{"compound": "Sb2(SO4)3", "space_group": "No. 14", "system": "Sn dopant on a Sb site", "method": "ML-HSE06", "remark": "further charges may be stable", "E(0/-) - E_VBM [eV]": 1.81}
{"compound": "CaCo2O4 (110)", "space_group": "No. 88", "method": "ML-r²SCAN+U", "IP [eV]": 4.56}
{"compound": "Pa4Si3B6Pb4O29", "space_group": "C2", "method": "ML-HSE06", "ε_∞": 3.74}
{"compound": "C4O4Te", "space_group": "No. 19", "method": "ML-evGW0", "predicted bandgap energy [eV]": 4.11}